Learned estimates of DFT results for known or invented materials

monolayer GaSe on Sb(01-12) by ML-r²SCAN+rVV10 -> energy per unit area to separate the interface into unrelaxed slabs 0.29 J/m2
Ti₃C₂Cl₂–monolayer MoS₂ interface by ML-r²SCAN+rVV10 -> energy per unit area to separate the interface into unrelaxed slabs 0.29 J/m2
Ga(010)–monolayer phosphorene interface by ML-r²SCAN+rVV10 -> energy per unit area to separate the interface into unrelaxed slabs 1.14 J/m2
monolayer PdS2 on MoSi2(110) by ML-r²SCAN+rVV10 -> energy per unit area to separate the interface into unrelaxed slabs 1.56 J/m2
TiN(100)–monolayer HfSe₂ interface by ML-r²SCAN+rVV10 -> energy per unit area to separate the interface into unrelaxed slabs 0.90 J/m2
Au(100)–monolayer SnO interface by ML-r²SCAN+rVV10 -> energy per unit area to separate the interface into unrelaxed slabs 1.31 J/m2
Cu(111)–monolayer ZrNCl interface by ML-r²SCAN+rVV10 -> energy per unit area to separate the interface into unrelaxed slabs 0.37 J/m2
monolayer BiOBr on Au(111) by ML-r²SCAN+rVV10 -> energy per unit area to separate the interface into unrelaxed slabs 0.39 J/m2
Ca₂N–monolayer arsenene interface by ML-r²SCAN+rVV10 -> energy per unit area to separate the interface into unrelaxed slabs 1.72 J/m2
Tl(101̄0)–monolayer BiOI interface by ML-r²SCAN+rVV10 -> energy per unit area to separate the interface into unrelaxed slabs 0.32 J/m2
monolayer Bi2Te3 on Ru(10-10) by ML-r²SCAN+rVV10 -> energy per unit area to separate the interface into unrelaxed slabs 3.34 J/m2
AuAl₂(111)–monolayer TiS₃ interface by ML-r²SCAN+rVV10 -> energy per unit area to separate the interface into unrelaxed slabs 1.66 J/m2
CoSi₂(111)–monolayer α-In₂Se₃ (tetrahedral In down) interface by ML-r²SCAN+rVV10 -> energy per unit area to separate the interface into unrelaxed slabs 0.31 J/m2
VSe₂–monolayer MoSSe (S side down) interface by ML-r²SCAN+rVV10 -> energy per unit area to separate the interface into unrelaxed slabs 0.31 J/m2
Os(0001)–monolayer PdSe₂ interface by ML-r²SCAN+rVV10 -> energy per unit area to separate the interface into unrelaxed slabs 3.63 J/m2